Estimated by a model fitted to DFT

According to surrogate r²SCAN+rVV10, a SrSn₂As₂(0001)/Se(10-10) junction (remark: this method failed a lab check: work of separation) has a separation work of 0.33 J/m². According to surrogate r²SCAN+rVV10, a cubic CdS(110)/TlBr(110) junction has a separation work of 0.63 J/m². At the surrogate r²SCAN+rVV10 level, an YPt₂(100)/AuZn(110) junction shows a separation work of 2.9 J/m². According to surrogate r²SCAN+rVV10, a SrHg(110)/Nb₂GaC(0001) junction has a separation work of 2.4 J/m². According to surrogate r²SCAN+rVV10, Pm-3m HfRu(100) on R-3m AgScO2(0001) (remark: this method failed a lab check: work of separation) has a separation work of 3.23 J/m². At the surrogate r²SCAN+rVV10 level, R3m MoS2(0001) on Pmn21 AgCd2GaS4(110) shows a separation work of 0.25 J/m². According to surrogate r²SCAN+rVV10, a NiGe(011)/cubic La(111) junction has a separation work of 3 J/m². At the surrogate r²SCAN+rVV10 level, Fddd RuAl2(001) on P63/mmc BN(0001) shows a separation work of 0.41 J/m². According to surrogate r²SCAN+rVV10, a TiS₃(10-1)/Si(111) junction has a separation work of 1.72 J/m². At the surrogate r²SCAN+rVV10 level, a NiSb(10-10)/MoP(10-10) junction shows a separation work of 1.16 J/m². According to surrogate r²SCAN+rVV10, a Rh(100)/CuAl₂(110) junction has a separation work of 5.19 J/m². According to surrogate r²SCAN+rVV10, R-3c LaCuO3(11-20) on Pm-3m TmTl(110) has a separation work of 4.64 J/m². According to surrogate r²SCAN+rVV10, a SrIn₂O₄(101)/hexagonal CdS(11-20) junction has a separation work of 0.58 J/m². According to surrogate r²SCAN+rVV10, a WN(10-10)/RuAs₂(101) junction (remark: this method failed a lab check: work of separation) has a separation work of 1.09 J/m². According to surrogate r²SCAN+rVV10, a V₃Sb(100)/MoSi₂(001) junction has a separation work of 3.53 J/m². According to surrogate r²SCAN+rVV10, a FeRh(110)/MgF₂(110) junction (remark: this method failed a lab check: work of separation) has a separation work of 0.73 J/m².